Surrogate-model predictions

ML-estimated HSE06 run on baddeleyite-type HfO2, Si substituting for O paired with Zr on the Hf sublattice at nearest-neighbour distance finished: binding energy for Si_O(+6) + Zr_Hf(0) → Si_O–Zr_Hf(+6) = 0.1 eV
ML-estimated HSE06 run on monoclinic ZrO2, Cu on Zr's site next to F on O's site (remark: shallow levels aren't counted) finished: CBM-referenced depth of ε(+1/0) = 4.48 eV